According to ML-DD-RSH-CAM, N incorporated on the O sublattice (NO) in AgAlGe2O6 (C2/c) (remark: further charges may be stable) has an acceptor ionization energy (0/-) of 2.9 eV.
According to ML-DD-RSH-CAM, Li incorporated on the Zn sublattice (LiZn) in ZnP2O6 (C2/c) (remark: further charges may be stable) has an acceptor ionization energy (0/-) of 2.6 eV.
At the ML-r2SCAN with HSE06 band edges level, In incorporated on the Si sublattice (InSi) in orthorhombic Ru2Si3 (remark: further charges may be stable) shows an acceptor ionization energy (0/-) of 0.0 eV.
At the ML-hybrid DFT (HSE06) level, As incorporated on the Te sublattice (AsTe) in BiSiTe3 (R-3) (remark: further charges may be stable) shows an acceptor ionization energy (0/-) of 0.0 eV.
According to ML-r2SCAN with HSE06 band edges, F incorporated on the O sublattice (FO) in ZnO (P6_3mc) (remark: further charges may be stable) has an acceptor ionization energy (0/-) of 2.9 eV.
According to ML-r2SCAN+rVV10 with HSE06 band edges, La incorporated on the Hg sublattice (LaHg) in MgHg2Se3 (Imm2) (remark: further charges may be stable) has an acceptor ionization energy (0/-) of 1.2 eV.
According to ML-hybrid DFT (HSE06), C incorporated on the O sublattice (CO) in LaTa3O9 (C2/m) (remark: further charges may be stable) has an acceptor ionization energy (0/-) of 2.9 eV.
At the ML-DD-RSH-CAM level, the O vacancy (VO) in ordered Sr0.5Ca0.5TaNbO6 (P6_3/mmc) (remark: further charges may be stable) shows an acceptor ionization energy (0/-) of 5.6 eV.
According to ML-hybrid DFT (HSE06), N on O's site in Cs2C2O4 (P21/c) (remark: further charges may be stable) has an acceptor ionization energy (0/-) of 3.1 eV.
According to ML-hybrid DFT (HSE06), Li incorporated on the Mg sublattice (LiMg) in Mg6Se5S (C2/m) (remark: further charges may be stable) has an acceptor ionization energy (0/-) of 0.0 eV.
According to ML-r2SCAN+rVV10 with HSE06 band edges, Ag vacancy in Ag2ScAlSe4 (I-4) (remark: further charges may be stable) has an acceptor ionization energy (0/-) of 0.2 eV.
At the ML-DD-RSH-CAM level, O incorporated on the F sublattice (OF) in AlF3 (R-3c) (remark: further charges may be stable) shows an acceptor ionization energy (0/-) of 8.0 eV.